Machine-learning estimates, not calculations

diiridium phosphide (100) (Fm$\bar{3}$m) grown on Co$_{2}$FeAl(100) (Fm$\bar{3}$m) by ML-estimated r²SCAN+rVV10 => ideal work of separation (W$_{sep}$) 6.25 J/m²
Y$_{3}$Ge$_{5}$(011) (Fdd2) grown on CZTSe(100) (I$\bar{4}$) by ML-estimated r²SCAN+rVV10 (remark: this method failed a lab check: work of separation) => ideal work of separation (W$_{sep}$) 1.46 J/m²
I4/mmm Gd2BiO2(001) on Fm-3m ErSb(100) by ML-estimated r²SCAN+rVV10 => ideal work of separation (W$_{sep}$) 1.72 J/m²
cobalt(10$\bar{1}$0) (P6$_{3}$/mmc) grown on Ti$_{2}$InN(0001) (P6$_{3}$/mmc) by ML-estimated r²SCAN+rVV10 => ideal work of separation (W$_{sep}$) 4.92 J/m²
Nb$_{5}$N$_{6}$(0001) (P6$_{3}$/mcm) grown on PrCd(111) (Pm$\bar{3}$m) by ML-estimated r²SCAN+rVV10 => ideal work of separation (W$_{sep}$) 3.24 J/m²
Pnnm CrB4(100) on Fd-3m Si(110) by ML-estimated r²SCAN+rVV10 (remark: this method failed a lab check: work of separation) => ideal work of separation (W$_{sep}$) 3.67 J/m²
copper(100) (Fm$\bar{3}$m) grown on magnesium selenide (100) (Fm$\bar{3}$m) by ML-estimated r²SCAN+rVV10 (remark: this method failed a lab check: work of separation) => ideal work of separation (W$_{sep}$) 1.1 J/m²
Fm-3m Ir(111) on Fm-3m DyH2(111) by ML-estimated r²SCAN+rVV10 => ideal work of separation (W$_{sep}$) 3.73 J/m²
copper(111) on a scheelite-type strontium molybdate (112) substrate by ML-estimated r²SCAN+rVV10 (remark: this method failed a lab check: a work of adhesion's change between two substrates) => separation work 0.7 J/m²
iron platinum (001) (P4/mmm) grown on dicobalt silicide (001) (Pnma) by ML-estimated r²SCAN+rVV10 => ideal work of separation (W$_{sep}$) 4.21 J/m²
AlGaN$_{2}$(100) (Pmc2$_{1}$) [wurtzite (11-20)] grown on neodymium gallate (100) (Pnma) by ML-estimated r²SCAN+rVV10 => ideal work of separation (W$_{sep}$) 2.4 J/m²
platinum monogermanide (001) (Pnma) grown on dititanium oxide (10$\bar{1}$0) (P$\bar{3}$m1) by ML-estimated r²SCAN+rVV10 => ideal work of separation (W$_{sep}$) 3.9 J/m²
Pnma CaSnO3(010) on R-3m CuAlO2(01-12) by ML-estimated r²SCAN+rVV10 => ideal work of separation (W$_{sep}$) 1.71 J/m²
TiRu(100) (Pm$\bar{3}$m) grown on PdGa(100) (P2$_{1}$3) by ML-estimated r²SCAN+rVV10 => ideal work of separation (W$_{sep}$) 3.39 J/m²
strontium carbonate (001) (Pnma) grown on barium titanate (110) (P4mm) by ML-estimated r²SCAN+rVV10 => ideal work of separation (W$_{sep}$) 0.83 J/m²
Cu$_{3}$Sn(021) (Pmmn) grown on Mg$_{2}$NF(101) (I4$_{1}$/amd) by ML-estimated r²SCAN+rVV10 (remark: this method failed a lab check: work of separation) => ideal work of separation (W$_{sep}$) 1.1 J/m²
Ti$_{5}$Si$_{4}$(001) (P4$_{1}$2$_{1}$2) grown on strontium sulfide (100) (Fm$\bar{3}$m) by ML-estimated r²SCAN+rVV10 (remark: this method failed a lab check: work of separation) => ideal work of separation (W$_{sep}$) 1.05 J/m²
SRO(100) (Pnma) grown on barium orthovanadate (01$\bar{1}$2) (R$\bar{3}$m) by ML-estimated r²SCAN+rVV10 (remark: this method failed a lab check: work of separation) => ideal work of separation (W$_{sep}$) 1.27 J/m²
tantalum diboride (10$\bar{1}$2) (P6/mmm) grown on calcium dialuminate (11$\bar{1}$) (C2/c) by ML-estimated r²SCAN+rVV10 (remark: this method failed a lab check: work of separation) => ideal work of separation (W$_{sep}$) 1.91 J/m²
tin dioxide (110) (P4$_{2}$/mnm) grown on dysprosium chloride (010) (Cmcm) by ML-estimated r²SCAN+rVV10 => ideal work of separation (W$_{sep}$) 0.4 J/m²
lithium cyanamide (101) (I4/mmm) grown on zinc metastannate (11$\bar{2}$0) (R3c) by ML-estimated r²SCAN+rVV10 => ideal work of separation (W$_{sep}$) 0.97 J/m²
lutetium(0001) (P6$_{3}$/mmc) grown on copper(I) iodide (100) (F$\bar{4}$3m) by ML-estimated r²SCAN+rVV10 (remark: this method failed a lab check: work of separation) => ideal work of separation (W$_{sep}$) 1.58 J/m²
LaMg(100) (Pm$\bar{3}$m) grown on IrGe(001) (Pnma) by ML-estimated r²SCAN+rVV10 => ideal work of separation (W$_{sep}$) 3.14 J/m²
Fm-3m HfN(100) on Pm-3m ThTe(110) by ML-estimated r²SCAN+rVV10 => ideal work of separation (W$_{sep}$) 1.5 J/m²
scandium nitride (100) (Fm$\bar{3}$m) grown on cobalt(II) oxide (100) (Fm$\bar{3}$m) by ML-estimated r²SCAN+rVV10 => ideal work of separation (W$_{sep}$) 1.27 J/m²
Imm2 Cu2GeTe3(101) on Pnnm Zr2Se(010) by ML-estimated r²SCAN+rVV10 => ideal work of separation (W$_{sep}$) 2.06 J/m²
LaRh$_{2}$(111) (Fd$\bar{3}$m) grown on manganese phosphorus trisulfide (001) (C2/m) by ML-estimated r²SCAN+rVV10 (remark: this method failed a lab check: work of separation) => ideal work of separation (W$_{sep}$) 1.56 J/m²
PdCoO$_{2}$(0001) (R$\bar{3}$m) grown on Pd$_{3}$Te$_{2}$(021) (Cmcm) by ML-estimated r²SCAN+rVV10 => ideal work of separation (W$_{sep}$) 3.14 J/m²
Fm-3m ZrB12(110) on P-6m2 ZrTe(10-10) by ML-estimated r²SCAN+rVV10 => ideal work of separation (W$_{sep}$) 1.26 J/m²
Fm-3m Co2FeAl(111) on P63/mmc Ti2AlN(0001) by ML-estimated r²SCAN+rVV10 => ideal work of separation (W$_{sep}$) 4.96 J/m²
potassium telluride (111) (Fm$\bar{3}$m) grown on MgB$_{9}$N(0001) (R$\bar{3}$m) by ML-estimated r²SCAN+rVV10 => ideal work of separation (W$_{sep}$) 0.74 J/m²
Nb$_{5}$B$_{6}$(010) (Cmmm) grown on aluminum diboride (10$\bar{1}$1) (P6/mmm) by ML-estimated r²SCAN+rVV10 => ideal work of separation (W$_{sep}$) 3.9 J/m²